Surrogate-model predictions

| Crystal | Method | Remark | Work of separation [J/m²] |
|---|---|---|---|
| Im$\bar{3}$m Fe(100) on P2$_{1}$3 FeSi(100) | surrogate r2SCAN+rVV10 | this method failed a lab check: work of separation | 4.08 |
| interface between Au(001) and WSi$_{2}$(001) | surrogate r2SCAN+rVV10 | this method has passed no lab check, and failed one on pairs that react | 2.88 |
| P6/mmm NbAu2(10-10) on Pnma ThS2(001) | surrogate r2SCAN+rVV10 | this method failed a lab check: work of separation | 2.23 |
| Fm$\bar{3}$m PaAs(100) on Fd$\bar{3}$m Ge(111) | surrogate r2SCAN+rVV10 | this method failed a lab check: work of separation | 1.58 |
| Im$\bar{3}$m Ir$_{3}$Ge$_{7}$(110) on P4$_{2}$/mnm MoO$_{2}$(100) | surrogate r2SCAN+rVV10 | - | 1.02 |
| P4$_{2}$/mnm MoO$_{2}$(001) on P$\bar{3}$m1 La$_{2}$O$_{2}$S(0001) | surrogate r2SCAN+rVV10 | this method failed a lab check: work of separation | 1.28 |
| P4/mmm NbIr(101) on P$\bar{3}$1m Ta$_{2}$N(11$\bar{2}$$\bar{1}$) | surrogate r2SCAN+rVV10 | - | 4.67 |
| P6$_{3}$/mmc Re(10$\bar{1}$1) on P2$_{1}$/c MoO$_{2}$(100) | surrogate r2SCAN+rVV10 | - | 2.81 |
| C2/m CuAl(10$\bar{1}$) on I4$_{1}$/amd TbVO$_{4}$(110) | surrogate r2SCAN+rVV10 | this method failed a lab check: work of separation | 1.37 |
| Pbcn Mo2C(111) on P63/mmc Ti2AlN(0001) | surrogate r2SCAN+rVV10 | - | 4.68 |
| P4$_{2}$/nmc Nb$_{4}$O$_{5}$(100) on Pm$\bar{3}$m FeNi$_{3}$(100) | surrogate r2SCAN+rVV10 | - | 3.74 |
| Fm$\bar{3}$m HgF$_{2}$(111) on P6$_{3}$mc InN(10$\bar{1}$0) | surrogate r2SCAN+rVV10 | - | 1.92 |
| I4/mmm ZrH$_{2}$(101) on Cm InGa$_{3}$N$_{4}$(010) [wurtzite (11-20)] | surrogate r2SCAN+rVV10 | this method failed a lab check: work of separation | 2.07 |
| Im$\bar{3}$m Na(111) on Im$\bar{3}$m Li(111) | surrogate r2SCAN+rVV10 | - | 0.68 |
| R$\bar{3}$m Y$_{2}$C(0001) on P4$_{2}$/mnm CrO$_{2}$(110) | surrogate r2SCAN+rVV10 | - | 4.68 |
| Fd$\bar{3}$m PrPt$_{2}$(110) on I$\bar{4}$2m Cu$_{2}$HgGeS$_{4}$(110) | surrogate r2SCAN+rVV10 | this method failed a lab check: work of separation | 2.3 |
| Pa$\bar{3}$ ZnSe$_{2}$(100) on Im$\bar{3}$ IrAs$_{3}$(100) | surrogate r2SCAN+rVV10 | - | 0.94 |
| P2$_{1}$/c Pd$_{7}$Se$_{2}$(001) on I4/mmm Sr$_{3}$Ti$_{2}$O$_{7}$(001) | surrogate r2SCAN+rVV10 | this method failed a lab check: work of separation | 1.16 |
| R$\bar{3}$m MoB$_{2}$(10$\bar{1}$4) on R$\bar{3}$m LiRhO$_{2}$(0001) | surrogate r2SCAN+rVV10 | this method failed a lab check: work of separation | 0.84 |
| Im$\bar{3}$m Ta(100) on P$\bar{6}$2m Pt$_{2}$Ge(10$\bar{1}$0) | surrogate r2SCAN+rVV10 | - | 4.99 |
| P4$_{2}$/mnm SnO$_{2}$(100) on P6$_{3}$mc AlN(11$\bar{2}$0) | surrogate r2SCAN+rVV10 | - | 1.5 |
| P4$_{2}$/mnm RuIn$_{3}$(101) on Fd$\bar{3}$m Lu$_{2}$Ti$_{2}$O$_{7}$(110) | surrogate r2SCAN+rVV10 | - | 1.12 |
| Fm$\bar{3}$m Rh(111) on P4/nmm TaMoN(001) | surrogate r2SCAN+rVV10 | - | 3 |
| P$\bar{4}$m2 CdZnTe$_{2}$(100) [zincblende (110)] on R$\bar{3}$m B$_{6}$As(10$\bar{1}$1) | surrogate r2SCAN+rVV10 | - | 1.41 |
| interface between V(110) and Ta$_{2}$C(01$\bar{1}$1) | surrogate r2SCAN+rVV10 | this method has passed no lab check, and failed one on pairs that react | 4.76 |
| Fm$\bar{3}$m HfB$_{12}$(111) on Fm$\bar{3}$m LaN(100) | surrogate r2SCAN+rVV10 | this method failed a lab check: work of separation | 2.65 |
| P6/mmm MgB$_{2}$(10$\bar{1}$0) on Fm$\bar{3}$m Mg$_{2}$Ge(110) | surrogate r2SCAN+rVV10 | this method failed a lab check: work of separation | 2.5 |
| Pnnm FeAs$_{2}$(001) on 4H SiC(0001)B | surrogate r2SCAN+rVV10 | - | 2.99 |
| P$\bar{3}$m1 Ta$_{2}$C(0001) on P$\bar{6}$m2 ZrTe(10$\bar{1}$0) | surrogate r2SCAN+rVV10 | - | 2.24 |
| Fd$\bar{3}$m LiGa(110) on Pmmn TaNi$_{3}$(010) | surrogate r2SCAN+rVV10 | - | 3.26 |
| P$\bar{3}$m1 Co$_{2}$AlSi$_{2}$(0001) on I4/mmm Y$_{2}$BiO$_{2}$(101) | surrogate r2SCAN+rVV10 | - | 1.65 |
| P$\bar{1}$ HfZrO$_{4}$(101) [baddeleyite (-101)] on Pbam Bi$_{2}$Al$_{4}$O$_{9}$(100) | surrogate r2SCAN+rVV10 | - | 0.38 |